Compound  Symmetry  Functional  Lowest plasmon frequency [eV]
NbPtAl  P-62m  ML-r²SCAN  18.3
Y-Zn compound Y7Zn  P4/mmm  ML-r²SCAN  11.9
Li-Mg-Al-Ag compound Li2Mg4Al17Ag  I222  ML-r²SCAN  14.2
La2Ge7Sn  P42/nmc  ML-r²SCAN  14.3
Ca-Pd-V compound Ca3Pd4V4  Immm  ML-r²SCAN  10.3
La-Mg-Rh-Co compound La2Mg4RhCo  Amm2  ML-r²SCAN  11.4
GeNb4Se4O4  F-43m  ML-r²SCAN  16.4
Mg-Zr-Pt compound Mg2ZrPt3  P-3m1  ML-r²SCAN  13.8
scandium indium cobalt germanide (Sc6In10Co3Ge12)  C2/m  ML-r²SCAN  14.3
iridium gold germanide (IrAu2Ge3)  R-3c  ML-r²SCAN  15.6
Au-Mg-Al compound Au3Mg4Al  Immm  ML-r²SCAN  10.3
Y2RuIr3Si4  P-4m2  ML-r²SCAN  19.9
lanthanum antimonide (La3Sb4)  R-3  ML-r²SCAN  13.2
Ti-Mo-Ir compound Ti6Mo5Ir  Immm  ML-r²SCAN  10.7
magnesium rhodium silicide (MgRhSi)  Pnma  ML-r²SCAN  18.9
NbIr6Al5  Immm  ML-r²SCAN  22.4